Surrogate-model predictions

surrogate r2SCAN+rVV10 gives Pnma FeB(210) on P4/nmm ZrS(001) a separation work of 1.6 J/m2.
surrogate r2SCAN+rVV10 predicts that P6/mmm ZrB2(11-20) on P63/mmc Co(10-11) has a separation work of 4 J/m2.
surrogate r2SCAN+rVV10 predicts that TiN(100) on LaCu2(10-11) has a separation work of 1.6 J/m2.
surrogate r2SCAN+rVV10 predicts that Cu2ZnSiTe4(001) on Ba2BiSbO6(01-12) has a separation work of 0.8 J/m2.
surrogate r2SCAN+rVV10 gives Ni2B(110) on AlNbO4(001) (remark: this method failed a lab check: work of separation) a separation work of 1.3 J/m2.
surrogate r2SCAN+rVV10 gives the CuPd(110)/TaN-terminated TaN(0001) (ε-TaN structure) interface (remark: this method has passed no lab check, and failed one on pairs that react) an ideal work of separation (W_sep) of 2.3 J/m2.
surrogate r2SCAN+rVV10 gives Mn3Ga(001) on Pd20Te7(01-12) a separation work of 3.3 J/m2.
surrogate r2SCAN+rVV10 predicts that VNi3(112) on Pd3Sn(111) has a separation work of 3.7 J/m2.
surrogate r2SCAN+rVV10 predicts that Y2C(10-14) on HfB12(110) has a separation work of 3.7 J/m2.
surrogate r2SCAN+rVV10 predicts that Cu3Ge(100) on Al(111) has a separation work of 2.2 J/m2.
surrogate r2SCAN+rVV10 gives I4/mmm Ba3In2O6(001) on Pnma Sb2Se3(101) a separation work of 0.3 J/m2.
surrogate r2SCAN+rVV10 gives Fm-3m NdTe(100) on Pnma Sr3SiO(010) (remark: this method failed a lab check: work of separation) a separation work of 0.8 J/m2.